Estimated by a model fitted to DFT

AgMg(110) on IrO2(101) (rutile structure)
functional: ML-estimated r2SCAN+rVV10
remark: this method has passed no lab check, and failed one on pairs that react
work of separation: 2.8 J/m²

YIr$_{2}$(111) on top of Sc$_{2}$O$_{2}$S(0001)
functional: ML-estimated r2SCAN+rVV10
remark: this method failed a lab check: work of separation
work of separation: 1.7 J/m²

Mg$_{2}$NF(001) on top of LaAsTe(001)
functional: ML-estimated r2SCAN+rVV10
work of separation: 0.9 J/m²

PrCd(110) on top of tetragonal MoO$_{2}$(101)
functional: ML-estimated r2SCAN+rVV10
work of separation: 2.6 J/m²

PdGa(100) on top of ErMg(100)
functional: ML-estimated r2SCAN+rVV10
work of separation: 3 J/m²

P63/mmc Ti2GaN(0001) on P2/c ScNbO4(110)
functional: ML-estimated r2SCAN+rVV10
remark: this method failed a lab check: work of separation
work of separation: 2.8 J/m²

P6/mmm VB2(10-11) on Fm-3m K2O(111)
functional: ML-estimated r2SCAN+rVV10
remark: this method failed a lab check: work of separation
work of separation: 0.7 J/m²

ZrNi$_{3}$(0001) on top of SiC(111)B (F-43m)
functional: ML-estimated r2SCAN+rVV10
remark: this method failed a lab check: work of separation
work of separation: 4.6 J/m²

Na(110) on Sr-ended SrHfO3(101) (orthorhombic perovskite structure)
functional: ML-estimated r2SCAN+rVV10
remark: this method failed a lab check: a work of adhesion's change between two substrates
work of separation: 0.5 J/m²

NiB(111) on top of SrCN$_{2}$(01-12)
functional: ML-estimated r2SCAN+rVV10
remark: this method failed a lab check: work of separation
work of separation: 0.9 J/m²

PtIn$_{2}$(110) on top of WSi$_{2}$(001)
functional: ML-estimated r2SCAN+rVV10
work of separation: 2.3 J/m²

P63/mmc Ti(0001) on F-43m ZnTe(111)B
functional: ML-estimated r2SCAN+rVV10
remark: this method failed a lab check: work of separation
work of separation: 2.2 J/m²